non-crystalline (Ge0.52Si0.48)O2; ML-r2SCAN+rVV10 (remark: a learned potential made the glass); elastic modulus (E): 54 GPa
non-crystalline Ge-S-Te (35 at.% S and 24 at.% Te, balance Ge); ML-r2SCAN+rVV10 (remark: a learned potential made the glass); elastic modulus (E): 24.6 GPa
non-crystalline La-Ta-Ge-Ti-O (cation ratio La:Ta:Ge:Ti = 39:23:20:18); ML-r2SCAN+rVV10 (remark: a learned potential made the glass); elastic modulus (E): 86 GPa
amorphous Si78N11H6O5 at 2.529 g/cm³; ML-r2SCAN+rVV10 (remark: a learned potential made the glass); elastic modulus (E): 127 GPa
non-crystalline Si-Nb-Al-O (cation ratio Si:Nb:Al = 82:13:5); ML-r2SCAN+rVV10 (remark: a learned potential made the glass); elastic modulus (E): 62 GPa
amorphous C95B5 at 2.472 g/cm³; ML-r2SCAN+rVV10 (remark: a learned potential made the glass); elastic modulus (E): 348 GPa
non-crystalline TeS3; ML-r2SCAN+rVV10 (remark: a learned potential made the glass); elastic modulus (E): 12.9 GPa
non-crystalline Mg29.9Al18.3O41N10.9; ML-r2SCAN+rVV10 (remark: a learned potential made the glass); elastic modulus (E): 138 GPa
non-crystalline Ta-La-Sr-O (cation ratio Ta:La:Sr = 57:38:5); ML-r2SCAN+rVV10 (remark: a learned potential made the glass); elastic modulus (E): 83 GPa
a-Co-Ni-Si (22 at.% Ni and 12 at.% Si, balance Co); ML-DFT-r2SCAN (remark: a learned potential made the glass; the modulus is about 15% above a fully relaxed glass's); elastic modulus (E): 154 GPa
non-crystalline Ge-Te-Ga (47 at.% Te and 6 at.% Ga, balance Ge); ML-r2SCAN+rVV10 (remark: a learned potential made the glass); elastic modulus (E): 32.9 GPa
amorphous Si98Sc2 oxynitride with 10% N; ML-r2SCAN+rVV10 (remark: a learned potential made the glass); elastic modulus (E): 83 GPa
non-crystalline Ta-Si-P-O (cation ratio Ta:Si:P = 59:31:10); ML-r2SCAN+rVV10 (remark: a learned potential made the glass); elastic modulus (E): 76 GPa
non-crystalline C-La (39 at.% La, balance C, ρ = 3.347 g/cm³); ML-r2SCAN+rVV10 (remark: a learned potential made the glass); elastic modulus (E): 210 GPa
non-crystalline (Hf0.87Si0.07Zr0.06)O2; ML-r2SCAN+rVV10 (remark: a learned potential made the glass); elastic modulus (E): 145 GPa
non-crystalline Al-Ge-W-Si-O (cation ratio Al:Ge:W:Si = 37:22:22:19); ML-r2SCAN+rVV10 (remark: a learned potential made the glass); elastic modulus (E): 59 GPa
non-crystalline Nb-Ba-Bi-O (cation ratio Nb:Ba:Bi = 68:20:12); ML-r2SCAN+rVV10 (remark: a learned potential made the glass); elastic modulus (E): 57 GPa
a-Co-Fe-B-Mo (37 at.% Fe, 9 at.% B and 8 at.% Mo, balance Co); ML-DFT-r2SCAN (remark: a learned potential made the glass; the modulus is about 15% above a fully relaxed glass's); elastic modulus (E): 163 GPa
non-crystalline Se-Ag-B (21 at.% Ag and 18 at.% B, balance Se); ML-r2SCAN+rVV10 (remark: a learned potential made the glass); elastic modulus (E): 28.9 GPa
amorphous Hf55Zr27Nb18 oxide; ML-r2SCAN+rVV10 (remark: a learned potential made the glass); elastic modulus (E): 134 GPa
amorphous Ge30Sb22Te26Se22; ML-r2SCAN+rVV10 (remark: a learned potential made the glass); elastic modulus (E): 26.2 GPa
non-crystalline Ta-Nb-Bi-O (cation ratio Ta:Nb:Bi = 65:26:9); ML-r2SCAN+rVV10 (remark: a learned potential made the glass); elastic modulus (E): 80 GPa
non-crystalline Zn-P-Ge-O (cation ratio Zn:P:Ge = 48:34:18); ML-r2SCAN+rVV10 (remark: a learned potential made the glass); elastic modulus (E): 66 GPa
non-crystalline Te-Si-As (24 at.% Si and 8 at.% As, balance Te); ML-r2SCAN+rVV10 (remark: a learned potential made the glass); elastic modulus (E): 16.7 GPa